Note: every value here is a machine-learned estimate of the named method's result; none was calculated or measured. Some random noise has been added.

For one Ga atom in place of a host Si atom at the Si(001) face beneath a layer of amorphous In<sub>0.8</sub>Nb<sub>0.2</sub>O<sub>1.7</sub> (remark: an idealized interface; a learned potential made the glass), the segregation energy (negative when the best interface site is more stable than a site inside the semiconductor) at the ML-predicted r²SCAN level of theory is -0.13 eV.
If ML-predicted r²SCAN+rVV10 is used for Pt<sub>3</sub>Sn(111) on CaF<sub>2</sub>(111) with S at a coverage of 2/3 ML between them (remark: this method failed a lab check: a work of adhesion's change between two substrates), the resulting work of separation is 0.4 J/m^2.
Here the relaxed work of separation (impurity left on the energetically preferred surface) for TiN(001)/PtSi(111) with Cr impurities at 4.5e14 cm⁻² between film and substrate (remark: not checked against measurements) is given by ML-predicted r²SCAN as about 1.86 J/m^2.
Q: What is the ML-predicted HSE total cluster binding energy for the Al2SV cluster in Si (remark: all defects neutral)? A: 5.24 eV.
The predicted minimum segregation energy (interface minus semiconductor interior, at the most favourable site) for an extra W atom between lattice sites at the interface between IrSi and Si(110) (remark: an idealized interface), using ML-predicted r²SCAN, is about -1.5 eV.
For an interstitial Ni atom attached to a vacancy with one Ga on neighbouring lattice sites in diamond cubic Si (Fd-3m) (remark: all defects neutral), we find the ML-predicted HSE interstitial trapping energy to be 3.18 eV.
With the ML-predicted HSE functional, the binding energy Eb (neutral defects, > 0 is attractive) for interstitial O next to interstitial vanadium in BN (F-43m) works out to 4.2 eV.
ML-predicted r²SCAN predicts the segregation energy for the Se_Si substitutional defect at the junction of Ta<sub>5</sub>Si<sub>3</sub> and Si(111) (remark: an idealized interface) to be -2.42 eV.
Our ML-predicted HSE estimate of the total binding energy (energy released on assembling the neutral cluster from isolated neutral defects) for a cluster of two Ga and two Mg substituted next to a vacancy in Ge is about 3.8 eV.
Property: work of separation (relaxed, with the impurity staying on whichever surface gives the lower energy); system: Ir(001) in contact with rutile-structured TiO<sub>2</sub>(100) across an interface containing 2.5 atoms of N per square nanometre (remark: not checked against measurements); ML-predicted r²SCAN value: 0.7 J/m^2.
Evaluating the interstitial trapping energy for interstitial Ru trapped by a vacant site bordered by four In in substitutional positions in diamond cubic Si (Fd-3m) (remark: all defects neutral) with ML-predicted HSE gives 1.5 eV.
Going by ML-predicted HSE, the complex binding energy for neutral defects (positive means attraction) for a complex of a N-for-Sb substitution and a Sb vacancy in GaSb-I should be 0.42 eV.
Evaluating the association energy (positive if bound) for neutral pair from neutral constituents for Mn on Zn's site next to S on O's site in wurtzite ZnO (P63mc) with ML-predicted HSE gives about 0.5 eV.
The interfacial segregation energy (energy at the preferred interface site, taking the semiconductor interior as zero) for interstitial Cr at an interface site in the Cd (hcp)/Si(110) stack (remark: an idealized interface), according to ML-predicted r²SCAN, is -0.5 eV.
We consider Ni on Si's site next to interstitial Sc in zinc-blende SiGe (F-43m, an ordered alloy), for which the ML-predicted HSE binding energy (positive if they attract) (between neutral defects) is about 2.4 eV.
If you need the best-site segregation energy for one Zn atom in an interstitial position at the interface between ScAs and Si(001) (remark: an idealized interface), ML-predicted r²SCAN gives about -1.0 eV.
The ML-predicted HSE result for the pairing energy (neutral defects, energy cost of separating the pair) of a pair made of interstitial molybdenum and a substitutional copper dopant in Ge is about 1.7 eV.
Note on Au(001) bonded to CaMoO<sub>4</sub>(001) with Cl at an areal density of 7.4 nm^-2 in between (remark: not checked against measurements): relaxed separation work with ML-predicted r²SCAN is 0.1 J/m^2.
